* amorphous SiAlZrSrON (16.6 at.% Si, 10.1 at.% Al, 9.3 at.% Zr, 4.4 at.% Sr, 36.4 at.% O and 23.3 at.% N): ML-r2SCAN with HSE06's shift (remark: a learned potential made the glass; this method failed a lab check) estimated Tauc gap 3.91 eV
* amorphous HfSrON (25.8 at.% Hf, 13.3 at.% Sr, 53 at.% O and 7.9 at.% N): ML-r2SCAN with HSE06's shift (remark: a learned potential made the glass; this method failed a lab check) estimated Tauc gap 4.20 eV
* amorphous indium phosphorus tungsten oxide (In$_{0.67}$P$_{0.17}$W$_{0.16}$O$_{1.91}$): ML-r2SCAN with HSE06's shift (remark: a learned potential made the glass; this method failed a lab check) estimated Tauc gap 3.64 eV
* amorphous Pb41Ta22Se31Te6: ML-r2SCAN with HSE06's shift (remark: a learned potential made the glass; this method failed a lab check) estimated Tauc gap 1.33 eV
* amorphous Hf56Si35Y9 oxide: ML-r2SCAN with HSE06's shift (remark: a learned potential made the glass; this method failed a lab check) estimated Tauc gap 5.83 eV
* amorphous HfYON (34.7 at.% Hf, 3.4 at.% Y, 36.5 at.% O and 25.4 at.% N): ML-r2SCAN with HSE06's shift (remark: a learned potential made the glass; this method failed a lab check) estimated Tauc gap 3.39 eV
* amorphous Ge-Sb (5 at.% Sb, balance Ge): ML-r2SCAN with HSE06's shift (remark: a learned potential made the glass; this method failed a lab check) estimated Tauc gap 0.43 eV
* amorphous TaHfON (25 at.% Ta, 5.5 at.% Hf, 61.9 at.% O and 7.7 at.% N): ML-r2SCAN with HSE06's shift (remark: a learned potential made the glass; this method failed a lab check) estimated Tauc gap 4.02 eV